Estimated by a model fitted to DFT

bixbyite In2O3 (space group Ia-3), nearest-neighbour configuration of a single N atom replacing O and the S-on-O substitution
functional: estimated HSE06
binding energy at E_F = mid-gap: 1.3 eV

alpha-Al2O3 (space group R-3c), 1NN complex of the Cu_Al substitutional defect with a single Cu interstitial
functional: ML-predicted HSE06
binding energy at E_F = mid-gap: 1.62 eV